Approximate values: calculated results with some random noise added.

We consider a substitutional In impurity (Al or Ga site) at the AlN/GaN(0001) interface (sheet concentration of 0.71×10¹⁴ atoms/cm²), for which the approximate r²SCAN shift of the VBO and CBO (AlN − GaN) is about -0.03 eV.
The approximate r²SCAN change in the band discontinuities (Si0.5Ge0.5 minus silicon) for N replacing Ge or Si at the interface between Si0.5Ge0.5 and the Si(001) substrate (sheet concentration of 1.69×10¹⁴ atoms/cm²) (remark: another sort of site lies lower; the alloy is an ordered stand-in) is about 0.04 eV.
Evaluating the shift in band alignment of germanium with respect to Si0.25Ge0.75 for interstitial oxygen at the interface of germanium grown on (001)-oriented Si0.25Ge0.75 (sheet concentration of 1.59×10¹⁴ atoms/cm²) (remark: the alloy is an ordered stand-in) with approximate HSE gives -0.07 eV.
Applied to the Si-on-Si0.75Ge0.25(001) heterojunction with Pb incorporated on an interfacial Ge or Si lattice site (sheet concentration of 1.66×10¹⁴ atoms/cm²) (remark: the alloy is an ordered stand-in), approximate r²SCAN gives the shift in band alignment of silicon with respect to Si0.75Ge0.25 as 0.02 eV.
The table lists the approximate r²SCAN shift of the VBO and CBO (In0.5Ga0.5P − GaAs) for a substitutional Al impurity (Ga or In site) at the In0.5Ga0.5P/GaAs(001) interface (sheet concentration of 1.56×10¹⁴ atoms/cm²) as -0.01 eV.
Density functional theory with approximate r²SCAN puts the shift in band alignment of silicon with respect to Si0.75Ge0.25 for the Si-on-Si0.75Ge0.25(001) heterojunction with N incorporated on an interfacial Ge or Si lattice site (sheet concentration of 1.66×10¹⁴ atoms/cm²) (remark: another sort of site lies lower; the alloy is an ordered stand-in; a nearly equal site gives another shift) at about 0.0 eV.
The value we adopt for the approximate HSE shift of the VBO and CBO (In0.25Ga0.75N − GaN) of Mn in place of Ga or In at the interface of In0.25Ga0.75N on GaN(0001) (2.85×10¹⁴ per cm²) (remark: a nearly equal site gives another shift) is 0.1 eV.
In approximate HSE, the shift in band alignment of silicon with respect to Si0.75Ge0.25 associated with the Si-on-Si0.75Ge0.25(001) heterojunction with C incorporated on an interfacial Ge or Si lattice site (sheet concentration of 1.66×10¹⁴ atoms/cm²) (remark: the alloy is an ordered stand-in) is about 0.0 eV.
Based on approximate HSE, the shift of the VBO and CBO (In0.5Al0.5As − In0.5Ga0.5As) for O_As at the In0.5Al0.5As/In0.5Ga0.5As(001) interface (sheet concentration of 1.44×10¹⁴ atoms/cm²) is estimated at 0.01 eV.
For an interstitial hydrogen atom at the interface of AlN grown on (0001)-oriented GaN (sheet concentration of 2.85×10¹⁴ atoms/cm²), we find the approximate HSE shift of the VBO and CBO (AlN − GaN) to be -0.17 eV.
Note that the approximate HSE shift of the VBO and CBO (In0.5Al0.5P − In0.5Ga0.5P) for H as an interstitial at the interface of In0.5Al0.5P on In0.5Ga0.5P(001) (1.55×10¹⁴ per cm²) is 0.0 eV.
